Al6GeSb2 (P-62m); ML-r²SCAN; interband ε2 (5 eV): 5.13
Al₂Zn₂₅Pt₃ (C2/m); ML-r²SCAN; interband ε2 (5 eV): 4.29
Mg₂YCu₉ (R3̄m); ML-r²SCAN; interband ε2 (5 eV): 5.07
SrMg₂RhGa (Cmm2); ML-r²SCAN; interband ε2 (5 eV): 3.49
Y₆Cd₂Sn₂Ge₃Bi₇ (P1̄); ML-r2SCAN+rVV10; interband ε2 (5 eV): 7.50
CaMg2Ge (P4/nmm); ML-r²SCAN; interband ε2 (5 eV): 4.29
Ni6Mo5As (Immm); ML-r²SCAN; interband ε2 (5 eV): 10.3
SrAg₂BiSb (P4/nmm); ML-r2SCAN+rVV10; interband ε2 (5 eV): 5.96
CeScAg3B5Pt4 (I4/mmm); ML-r²SCAN; interband ε2 (5 eV): 7.54
Ti2Rh5Ge (Pbam); ML-r²SCAN; interband ε2 (5 eV): 9.1
Sr8GaAu2 (C2/m); ML-r²SCAN; interband ε2 (5 eV): 2.86
HoGaGe (P6₃/mmc); ML-r²SCAN; interband ε2 (5 eV): 9.6
TiMoSb3 (P-4c2); ML-r²SCAN; interband ε2 (5 eV): 13.1
SrAl6Sn4 (P-6m2); ML-r²SCAN; interband ε2 (5 eV): 3.60
Ba₂Fe₈Cr (P4/mmm); ML-r²SCAN; interband ε2 (5 eV): 4.85
CuInSbS4 (P4mm); ML-r²SCAN; interband ε2 (5 eV): 9.6
Ir₅ZnGa₄ (P4/mmm); ML-r²SCAN; interband ε2 (5 eV): 6.62
Pt₇Mg₃ (Cmce); ML-r²SCAN; interband ε2 (5 eV): 5.37
YNb2PdB (P4/mmm); ML-r²SCAN; interband ε2 (5 eV): 9.2
SiPt₆Zn (P4/mmm); ML-r²SCAN; interband ε2 (5 eV): 6.85
Fe₂MgGe₂ (P4/mbm); ML-r²SCAN; interband ε2 (5 eV): 12.7
ordered Ga₀.₅Al₀.₅Ir (P4/mmm); ML-r²SCAN; interband ε2 (5 eV): 7.34
La₅US₆ (C2/m); ML-r²SCAN; interband ε2 (5 eV): 4.25
HoMnIrSi2 (I-4m2); ML-r²SCAN; interband ε2 (5 eV): 8.9
LaY₄Mg₅ (P4/mmm); ML-r²SCAN; interband ε2 (5 eV): 4.12
U2Pt4Sn3 (Cmce); ML-r²SCAN; interband ε2 (5 eV): 9.8
HfPd₈Mg₂ (C2/m); ML-r²SCAN; interband ε2 (5 eV): 6.14
Ca₂MgNi₃Sb₄ (P4̄m2); ML-r²SCAN; interband ε2 (5 eV): 8.6
GaGeSe₃ (Cmc2₁); ML-r2SCAN+rVV10; interband ε2 (5 eV): 10.8
CaPd₄Ag₂ (I4/mmm); ML-r²SCAN; interband ε2 (5 eV): 4.83
ScNi₆Au₂ (P2/m); ML-r²SCAN; interband ε2 (5 eV): 6.52
Ti4AuAg (P4/mmm); ML-r²SCAN; interband ε2 (5 eV): 6.79